Surrogate-model predictions

film of Mg2PN3(100) on rhombohedral Al2O3(0001)
functional: ML-predicted r2SCAN+rVV10
ideal work of separation: 1.94 J m-2